Estimates, from a fitted model

For each compound: ML-estimated fundamental gap [eV]; ML-estimated modulus of rigidity [GPa]; ML-estimated nanoindentation hardness [GPa]; ML-estimated thermal conductivity [W/(m K)]
Hg₂Ba₂B₄O₁₀, 3.4 18.9 3.78 1.89
Yb₀.₀₂AlV₀.₉₈MoO₇, 2.8 31.8 6.1 2.97
CoSr₂SbO₆, 2.1 66 10.4 3.18
HgBr₁.₈₄I₀.₁₆, 3.1 6.3 0.333 0.401
PdSe₀.₉O₀.₁S, 0.8 19.8 2.62 6.7
SmTeI, 1.9 12.7 1.32 1.17
CsTmTe₃O₈, 3.5 21.2 3.26 0.99
LaAl₃S₆, 3.2 28.2 3.32 1.24
Sc₀.₉₂Ni₀.₀₈TlS₂, 1.4 28.1 1.86 1.26
FeV₂GdO₈, 2.0 43.1 6.4 2.82
BiSnBS₄, 1.7 14.5 1.72 1.05
Li₀.₆Rb₁.₄O, 3.0 10.5 1.44 1.31
Pb₀.₉₂Sn₀.₀₈S, 0.47 28.6 0.67 1.27
Cs₃Sb₂Br₇.₇₈I₁.₂₂, 2.4 7.4 0.55 0.276
Cs2ZnSn3Te8, 1.2 9.0 1.24 0.481
AgAl₂Na₃Ge₂Se₉, 2.3 12.8 2.14 0.54
VMnH₂O₅, 2.1 28.6 4.06 2.15
FeHo₂PO₆, 2.3 62 9.1 2.42
SnNaAsO₄, 3.8 27.9 2.88 2.06
Zn₀.₇₅Mg₂.₂₅P₂, 1.8 35.3 3.77 2.95
AgMgSF, 2.9 32.5 1.64 1.58
Fe₀.₈₅Cd₀.₁₅Br₂, 3.7 10.0 1.00 1.43
cubic Rb₂SeBr₆ (Fm-3m), 2.0 7.8 0.80 0.57
NbBiO3.2S0.8, 2.2 40.0 3.61 1.34
CaLa₂Ti₂.₈V₀.₂O₁₀, 3.0 75 7.5 1.47
Sr2SiS4, 3.9 19.9 2.47 1.25
Cu₀.₆Ir₂.₄O₄, 1.0 60 10.3 9.3
Li₀.₂Zn₀.₈Ge₀.₈Ga₁.₂N₃, 3.1 96 13.9 14.6
Li₂SrBaP₂, 1.9 32.5 3.60 1.98
NaTbP₁.₇As₀.₃S₆, 2.6 17.1 2.18 0.95
TiCl₃.₆Br₀.₄, 3.5 4.59 0.92 0.93
Na8Ge3Te9, 1.6 9.2 1.22 0.70